Approximate values from a learned model for real and hypothetical materials (not calculations)

Formula	Symmetry	System	Theory	Remark	Result
Al₄In₂Sc₃	C2/m	-	ML-DFT-r2SCAN	-	R at the reflectance dip 50.0 %
La2YCu2	Cmmm	-	ML-DFT-r2SCAN	-	volume-specific absorption cross-section σ_abs/V of a small sphere in H₂O (400–700 nm) 23.6 μm²/μm³
Ni₂O₅Rh₂	Pba2	-	ML-r2SCAN+U	-	logarithmic derivative of the magnetic moment with respect to volume 0.29
La4SeSO2F4	P222	-	ML-DFT-HSE06	-	refractive index 2.07
CaP₇	P2₁/c	-	ML-DFT-r2SCAN	-	Froehlich coupling parameter of the electron polaron 0.69
NiSe₇Ta₂Zr₅	P3̄1m	-	ML-DFT-r2SCAN	-	average volume per atom 20.3 A^3/atom
InOsTi	Imma	-	ML-DFT-r2SCAN	-	bulk modulus divided by modulus of rigidity 2.36
AuLaS₃Sr	Cmcm	at 300 K	ML-DFT-r2SCAN	-	lattice thermal conductivity κL for 100 nm grains 0.87 W/mK
Al₄Fe₁₂Hf₉O₄₈Ti₃	P2	at 300 K	ML-DFT-r2SCAN	-	90% thermal conductivity accumulation frequency 157 cm⁻¹
Ga₅Os₂RhSi₂Ti₂	I4̄m2	-	ML-DFT-r2SCAN	-	interband ε2 at 1.25 eV 26.1
B₁₈CrTi₈	P6/mmm	-	ML-DFT-r2SCAN	-	maximum on-site magnetic moment 2.00 Bohr magnetons
F₄InLi	Pbcn	-	ML-DFT-r2SCAN	-	first-moment Debye temperature 557 K
CoIn₂S₄	Cccm	-	ML-r2SCAN and PBEsol+U	-	R (below Eg) 0.209
AgInPt₃	P4/nmm	-	ML-DFT-r2SCAN	-	reflectivity at 650 nm 64.5 %
lithium niobate (112̄0) [R3c] with a PrCd(100) [Pm3̄m] overlayer	-	-	ML-r2SCAN+rVV10 with HSE06 band edges	this method failed a lab check; 4f levels left out	φBp 4.53 eV
Hf₆O₁₃Zn	R3̄	-	ML-DFT-r2SCAN	-	predicted electronic band gap Eg with SOC included 4.73 eV
SeSiTe₃Zr	Cmc2₁	-	ML-r2SCAN+rVV10	-	splitting of the top two valence bands 0.287 eV
BaCaGa₂In	Pc	-	ML-DFT-r2SCAN	-	electronic density of states at the Fermi level N(EF) 0.445 per eV per atom
NdCuS₂(001) [P2₁/c] with a cesium(110) [Im3̄m] overlayer	-	-	ML-r2SCAN+rVV10 with HSE06 band edges	this method failed a lab check; 4f levels left out	φBp 1.81 eV
Cl₆MgSi	R3̄	-	ML-DFT-r2SCAN	-	first-moment Debye temperature 424 K
Cs₂O₄PuSc	P2/m	-	ML-r2SCAN+rVV10 shifted to the HSE06 gap	-	direct optical absorption onset E_onset at 1 μm⁻¹ 1.93 eV
CrHfO₆Sb	P4₂nm	at 300 K	ML-r2SCAN+U	-	heat capacity at constant volume (Cv) 2.65 MJ/(m³ K)
AsNb₃Se₆	P6₃22	-	ML-DFT-r2SCAN	-	mass per unit volume 6.32 g/cm³
Zn4CGa3	P4/mmm	-	ML-DFT-r2SCAN	-	electronic density of states at the Fermi level N(EF) 0.217 per eV per atom